Calculated results with some random noise added

approximate HSE06 run on 4H-SiC, Al_Si-Sc_Si pair finished: binding energy for all-neutral constituents = 0.43 eV
approximate HSE06 run on monoclinic HfO2, nearest-neighbor pair of Ti in place of one Hf atom and Al replacing a Hf atom (remark: the host may rearrange around Al_Hf–Ti_Hf(+1); the host may rearrange around Al_Hf(+1)) finished: complex binding energy for total charge +1 = 0.3 eV